The numbers that follow are not calculations or measurements: all are machine-learned estimates of what the specified method would give. Some random noise has been added.

Result for an interface between HfW2 and Si(110) containing interstitial Ta (remark: an idealized interface), surrogate r2SCAN level, segregation energy (dopant energy at the best interface site minus that inside the semiconductor): -2.6 eV.
The surrogate r2SCAN result for the minimum segregation energy (interface minus semiconductor interior, at the most favourable site) of Mg substituting for Ge at the plane of contact between Ru2Si and Ge(110) (remark: an idealized interface) is -1.38 eV.
Our surrogate r2SCAN estimate of the dopant segregation energy for an extra W atom between lattice sites at the interface of Si(110) with an overlayer of NiSi2 (fluorite type) (remark: an idealized interface) is -2.45 eV.
The surrogate r2SCAN data give the dopant segregation energy (best interface site relative to the semiconductor interior, negative if the interface is preferred) for As occupying one Ge site at the interface that Ge(110) forms with ZrRu (remark: an idealized interface) as about -1.40 eV.
The surrogate r2SCAN prediction for the segregation energy (minimum dopant energy over interface sites minus its energy within the semiconductor) of interstitial Cl sitting between the Cu film and the Si(110) surface (remark: an idealized interface) is -1.3 eV.
Note that the surrogate r2SCAN segregation energy (minimum dopant energy over interface sites minus its energy within the semiconductor) for Na at an interstitial site located at the Ge(110)/Pt (fcc) boundary (remark: an idealized interface) is -1.41 eV.
System: Ni on Si(001) with Se substituting for Si at the interface (remark: an idealized interface); functional: surrogate r2SCAN; dopant segregation energy (best interface site relative to the semiconductor interior, negative if the interface is preferred): about -1.7 eV.
The entry for As at a site normally held by Si at the interface between Lu and Si(110) (remark: an idealized interface) records the surrogate r2SCAN dopant segregation energy (positive if the dopant prefers the semiconductor interior to every interface site) as about -1.5 eV.
Going by surrogate r2SCAN, the solute segregation energy (energy with the dopant at its preferred interface site less that with it in the semiconductor) for an interstitial Cl atom at the Ge(110) face beneath a layer of PdH (remark: an idealized interface) should be -3.2 eV.
For a system consisting of As at a site normally held by Si at the Si(110) face beneath a layer of PtGe2 (remark: an idealized interface), the surrogate r2SCAN dopant segregation energy (best interface site relative to the semiconductor interior, negative if the interface is preferred) is about -0.90 eV.
For one B atom in place of a host Ge atom sitting between the Ni2Ge film and the Ge(110) surface (remark: an idealized interface), the interfacial dopant segregation energy expected from surrogate r2SCAN is -0.3 eV.
